## RaMg(CO3)2 [R-3m]
ML-DD-r2SCANH with spin-orbit coupling results
estimated band gap: 8.40 eV

## hexagonal CsMgAs [P6$_{3}$/mmc, hexagonal]
ML-DD-r2SCANH with spin-orbit coupling results
estimated band gap: 1.68 eV

## monoclinic Al$_{3}$GeH$_{4}$WO$_{7}$ [C2/m, monoclinic]
ML-HSE06 hybrid DFT results
estimated band gap: 3.13 eV

## cubic Cs$_{4}$PaU$_{3}$S$_{12}$ [Im$\bar{3}$m, cubic]
ML-HSE06 hybrid DFT results
estimated band gap: 1.66 eV

## orthorhombic Fr$_{2}$CaH$_{4}$ [Fddd, orthorhombic]
ML-HSE06 hybrid DFT results
estimated band gap: 3.66 eV

## monoclinic Hf$_{3}$Si$_{2}$Se$_{5}$ [C2, monoclinic]
ML-HSE06 hybrid DFT results
estimated band gap: 0.00 eV

## rhombohedral Li$_{4}$FeNb$_{3}$O$_{12}$ [R3, rhombohedral]
ML-HSE06 hybrid DFT results
estimated band gap: 2.70 eV

## monoclinic Ni(HPO$_{4}$)$_{2}$ [P2$_{1}$/c, monoclinic]
ML-HSE06 hybrid DFT results
estimated band gap: 5.89 eV

## monoclinic Li$_{15}$TiFe$_{11}$O$_{29}$ [C2, monoclinic]
an ML model of an optimally tuned hybrid with spin-orbit coupling results
estimated band gap: 1.85 eV

## tetragonal Sn$_{2}$InPd [I$\bar{4}$2d, tetragonal]
ML-HSE06 hybrid DFT results
estimated band gap: 0.00 eV

## monoclinic NaSn$_{2}$O$_{3}$(OH)$_{3}$ [Cm, monoclinic]
ML-HSE06 hybrid DFT results
estimated band gap: 4.49 eV

## monoclinic CsAc$_{3}$SbAsTe$_{2}$ [P2/m, monoclinic]
ML-HSE06 hybrid DFT results
estimated band gap: 0.99 eV

## Ti7V16SiO56 [R-3]
ML-HSE06 hybrid DFT results
estimated band gap: 3.39 eV

## orthorhombic Sr$_{2}$Ce$_{2}$SiO$_{8}$ [Pnma, orthorhombic]
ML-HSE06 hybrid DFT results
estimated band gap: 3.76 eV

## triclinic Be$_{4}$AsPCl$_{2}$ [P1, triclinic]
an ML model of an optimally tuned hybrid with spin-orbit coupling results
estimated band gap: 3.45 eV

## RbZnSbTe3 [Cmcm]
ML-HSE06 hybrid DFT results
estimated band gap: 0.60 eV

## trigonal KCr$_{27}$S$_{42}$ [P$\bar{3}$, trigonal]
ML-HSE06 hybrid DFT results
estimated band gap: 0.00 eV

## hexagonal Sc$_{4}$GeC$_{2}$S [P$\bar{6}$m2, hexagonal]
ML-HSE06 hybrid DFT results
estimated band gap: 0.00 eV

## trigonal Be$_{3}$Si$_{2}$ [P$\bar{3}$, trigonal]
ML-HSE06 hybrid DFT results
estimated band gap: 0.00 eV

## monoclinic Ca$_{8}$PbCu$_{7}$F$_{32}$ [P2, monoclinic]
ML-HSE06 hybrid DFT results
estimated band gap: 4.40 eV

## orthorhombic MgRhB$_{4}$ [Cmmm, orthorhombic]
ML-HSE06 hybrid DFT results
estimated band gap: 0.00 eV

## tetragonal Rb$_{2}$SbGeCl$_{5}$ [P4/mmm, tetragonal]
ML-HSEsol results
estimated band gap: 0.83 eV

## orthorhombic KLaTa$_{2}$S$_{7}$ [Amm2, orthorhombic]
ML-HSE06 hybrid DFT results
estimated band gap: 1.05 eV

## ScNdO2(O2) [Cm]
ML-DD-r2SCANH results
remark: 4f levels left out
estimated band gap: 6.50 eV